These calculated values have been blurred a little, so none is exact

At the approximate HSE06 level, substitutional La on the Zr site neighboring substitutional Y on the Hf site in monoclinic HZO (space group Pc) (ordered arrangement of the alloy atoms) (remark: the host may rearrange around La_Zr–Y_Hf(+1); the host may rearrange around La_Zr(+1)) shows a pair binding energy (positive = bound) for La(Zr)^{•} + Y(Hf)^{×} -> (La(Zr)-Y(Hf))^{•} of 0.68 eV.

At the approximate HSE06 level, C on O's site next to a vacancy of O in monoclinic HfO2 (space group P21/c) (remark: at or just beyond a band edge in HSE06) shows a transition level ε(3−/2−) measured from the VBM of 5.53 eV.

According to approximate HSE06, substitutional C on the O site neighboring substitutional Ga on the Si site in α-quartz silicon dioxide (remark: C_O–Ga_Si can rearrange into a lower defect) has a pair binding energy (positive = bound) for C(O)′ + Ga(Si)′ -> (C(O)-Ga(Si))′′ of -0.53 eV.

At the approximate HSE06 level, Cu migration by the interstitial mechanism in GaN (space group P63mc) (wurtzite, charge +1) shows an energy barrier for migration within the (0 0 1) plane of 0.7 eV.

According to approximate HSE06, a C-on-Si antisite neighboring an interstitial N atom in 4H-silicon carbide (space group P63mc) (remark: C_Si–N_i(+1) can rearrange into a lower defect; the host may rearrange around C_Si–N_i(+1); C_Si–N_i(0) can rearrange into a lower defect; C_Si–N_i can rearrange into a lower defect) has a transition level ε(0/+) measured from the VBM of 1.26 eV.